Machine-learning estimates, not calculations

* ZrSi2(021) deposited on Co2FeAl(110): estimated r²SCAN+rVV10 work of separation 3.33 J/m²
* AgInTe2(001) deposited on MgO(100): estimated r²SCAN+rVV10 work of separation 0.3 J/m²
* TlBr(110) deposited on K2PtS2(011): estimated r²SCAN+rVV10 work of separation 0.42 J/m²
* CuInO2(01-12) deposited on ZrSiO4(100): estimated r²SCAN+rVV10 work of separation 1.4 J/m²
* Zr(0001) on LaInO3(100) (orthorhombic perovskite structure): estimated r²SCAN+rVV10 (remark: this method failed a lab check: a work of adhesion's change between two substrates) work of separation 3.48 J/m²
* MgBr2(0001) deposited on YI3(0001): estimated r²SCAN+rVV10 work of separation 0.17 J/m²
* Mo3Si(110) deposited on NbGa3(112): estimated r²SCAN+rVV10 work of separation 4.02 J/m²
* NiAl(110)/Sn-ended CaSnO3(010) stack: estimated r²SCAN+rVV10 (remark: this method failed a lab check: a work of adhesion's change between two substrates) work of separation 2.23 J/m²
* Ti4O5(100) deposited on Sn(110): estimated r²SCAN+rVV10 work of separation 1.69 J/m²
* I-4 Ti3Ge(101) on Fm-3m Ag(111): estimated r²SCAN+rVV10 work of separation 2.44 J/m²
* NbAu2(11-20) deposited on BiGaO3(001): estimated r²SCAN+rVV10 (remark: this method failed a lab check: work of separation) work of separation 1.29 J/m²
* Tc(10-10) deposited on PtGe(001): estimated r²SCAN+rVV10 work of separation 3.38 J/m²
* VTc(100) deposited on W5Si3(100): estimated r²SCAN+rVV10 work of separation 3.95 J/m²
* TaS3(10-2) deposited on Rh2P(111): estimated r²SCAN+rVV10 work of separation 1.13 J/m²
* RuAl(110)/TaC(110) stack: estimated r²SCAN+rVV10 (remark: this method has passed no lab check, and failed one on pairs that react) work of separation 4.53 J/m²
* Ru(10-10) deposited on Cr3C2(101): estimated r²SCAN+rVV10 work of separation 5.51 J/m²
* K3P(10-10) deposited on Ba3As2O8(0001): estimated r²SCAN+rVV10 work of separation 0.84 J/m²
* P63/mmc Zn(0001) on P-421c Pd4Se(001): estimated r²SCAN+rVV10 work of separation 3.32 J/m²
* Co2Al9(001) deposited on Bi2O2Se(101): estimated r²SCAN+rVV10 (remark: this method failed a lab check: work of separation) work of separation 1.47 J/m²
* Nb5B6(010) deposited on TiTe2(0001): estimated r²SCAN+rVV10 work of separation 2.15 J/m²
* TiSi2(111) (Fddd) deposited on Ir3Si4(100): estimated r²SCAN+rVV10 work of separation 3.13 J/m²
* Pd(111) deposited on Ga4GeO8(001): estimated r²SCAN+rVV10 (remark: this method failed a lab check: work of separation) work of separation 1.46 J/m²
* TmIn3(110) deposited on KMgF3(110): estimated r²SCAN+rVV10 (remark: this method failed a lab check: work of separation) work of separation 0.89 J/m²
* Ir(110) deposited on Cr5B3(101): estimated r²SCAN+rVV10 work of separation 5.81 J/m²
* Fm-3m La(111) on Fd-3m HfMo2(111): estimated r²SCAN+rVV10 work of separation 3.45 J/m²
* Zn2SnO4(010) [spinel (110)] deposited on GaGeTe(0001): estimated r²SCAN+rVV10 work of separation 0.44 J/m²
* LiGa(110) deposited on Na(100): estimated r²SCAN+rVV10 work of separation 0.81 J/m²
* Pm-3m TaIr3(111) on P63/mmc Cd(0001): estimated r²SCAN+rVV10 work of separation 2.65 J/m²
* Ni2Si(001) deposited on MgCu2(100): estimated r²SCAN+rVV10 work of separation 3.34 J/m²
* Pm-3m Cu3Au(110) on I-42m Cu2CdGeTe4(001): estimated r²SCAN+rVV10 (remark: this method failed a lab check: work of separation) work of separation 1.37 J/m²
* Pd3Sn(111) deposited on Co2MnGa(100): estimated r²SCAN+rVV10 work of separation 3.69 J/m²
* Ag2F(01-11) deposited on Ti5Al2C3(0001): estimated r²SCAN+rVV10 work of separation 4.08 J/m²